Output of a DFT surrogate for real and hypothetical materials (not first-principles results)

When a-Ga10Si11As38Te41 (at.%) is calculated with ML-HSE (remark: a learned potential made the glass), the estimated band gap excluding tail states is 1.55 eV.

When a-Ta0.63Si0.3Sc0.07O1.954N0.217 is calculated with ML-HSE (remark: a learned potential made the glass), the estimated energy gap including band tails is 4.09 eV.

We ran ML-r²SCAN on a-Si0.92Ta0.08O1.434N0.404 (remark: a learned potential made the glass) and found that its estimated energy gap including band tails is 2.76 eV.

We ran ML-r²SCAN+D3 on a-Ga54Te46 (at.%) (remark: a learned potential made the glass) and found that its estimated band gap excluding tail states is 1.44 eV.

We ran ML-HSE on amorphous Ge28Si17Te55 (remark: a learned potential made the glass) and found that its estimated band gap excluding tail states is 1.42 eV.

We ran ML-r²SCAN+D3 on a-Si16As18S66 (at.%) (remark: a learned potential made the glass) and found that its estimated band gap excluding tail states is 2.53 eV.

When a-Si0.53Ta0.27Al0.16Y0.04O1.557N0.319 is calculated with ML-r²SCAN (remark: a learned potential made the glass), the estimated energy gap including band tails is 2.92 eV.

When a-Ga42As42Te16 (at.%) is calculated with ML-HSE (remark: a learned potential made the glass), the estimated band gap excluding tail states is 1.78 eV.

We ran ML-HSE on a-Al0.76Si0.24O1.198N0.281 (remark: a learned potential made the glass) and found that its estimated energy gap including band tails is 4.40 eV.

We ran ML-r²SCAN+D3 on amorphous Si12Se38Te50 (remark: a learned potential made the glass) and found that its estimated band gap excluding tail states is 1.17 eV.

When a-Ge21Si6As12Te51Se10 (at.%) is calculated with ML-r²SCAN+D3 (remark: a learned potential made the glass), the estimated band gap excluding tail states is 1.09 eV.

We ran ML-HSE on a-Si0.57Y0.32Sr0.11O0.94N0.53 (remark: a learned potential made the glass) and found that its estimated energy gap including band tails is 4.32 eV.

When amorphous S70Al15Ti15 oxynitride with 23% N is calculated with ML-r²SCAN (remark: a learned potential made the glass), the estimated energy gap including band tails is 1.98 eV.

When a-(GeO2)0.632(TiO2)0.316(Ta2O5)0.053 is calculated with ML-HSE (remark: a learned potential made the glass), the estimated energy gap including band tails is 4.56 eV.

When amorphous Sc71Si24La5 oxide is calculated with ML-HSE (remark: a learned potential made the glass), the estimated energy gap including band tails is 5.37 eV.

When amorphous Ga28Sb5S27Se40 is calculated with ML-HSE (remark: a learned potential made the glass), the estimated band gap excluding tail states is 2.23 eV.